At the ML-r2SCAN and r2SCAN+rVV10 level, YO(PO3) (Pcca) shows a maximum polar LO phonon wavenumber of 1245 cm⁻¹. At the ML-r2SCAN+U and HSE06 level, triclinic Cr₃Fe₈Bi₆As₆Pd₃O₄₈ (#2) shows a maximum polar LO phonon wavenumber of 868 cm⁻¹. According to ML-r2SCAN meta-GGA, orthorhombic Rh₂MgCaO₅ (#62) has a maximum polar LO phonon wavenumber of 685 cm⁻¹. At the ML-r2SCAN+rVV10 and r2SCAN level, FrNa2BS3 (Pmmn) shows a maximum polar LO phonon wavenumber of 887 cm⁻¹. According to ML-r2SCAN+rVV10 and r2SCAN, BaAg2HfS4 (P-1) has a maximum polar LO phonon wavenumber of 370 cm⁻¹. At the ML-r2SCAN+U and HSE06 level, tetragonal CrNdO₄ (#98) shows a maximum polar LO phonon wavenumber of 936 cm⁻¹. According to ML-r2SCAN meta-GGA, Zr3MoN6 (Cmc21) has a maximum polar LO phonon wavenumber of 891 cm⁻¹. At the ML-r2SCAN+rVV10 and r2SCAN level, GaErS2 (R-3m) shows a maximum polar LO phonon wavenumber of 313 cm⁻¹. At the ML-r2SCAN meta-GGA level, YCuOS (P4/nmm) shows a maximum polar LO phonon wavenumber of 617 cm⁻¹. According to ML-r2SCAN and r2SCAN+rVV10, orthorhombic Sc₂SeS₂ (#71) has a maximum polar LO phonon wavenumber of 401 cm⁻¹. According to ML-r2SCAN and r2SCAN+rVV10, GaS2 (P-1) has a maximum polar LO phonon wavenumber of 456 cm⁻¹. At the ML-r2SCAN and r2SCAN+rVV10 level, monoclinic In₂Tl₃Mg₅Ho₃S₁₄ (#10) shows a maximum polar LO phonon wavenumber of 384 cm⁻¹. According to ML-PBEsol+U, triclinic Lu₆Mg₆B₂MoO₂₁ (#2) has a maximum polar LO phonon wavenumber of 1112 cm⁻¹. According to ML-r2SCAN+rVV10 and r2SCAN, triclinic Ca₄₀As₂₁P₃H₈ (#2) has a maximum polar LO phonon wavenumber of 824 cm⁻¹. At the ML-r2SCAN and HSE06 level, cubic NpO₂ (#225) shows a maximum polar LO phonon wavenumber of 576 cm⁻¹. At the ML-r2SCAN+U and HSE06 level, monoclinic BaSeCr₂O₈ (#12) shows a maximum polar LO phonon wavenumber of 949 cm⁻¹.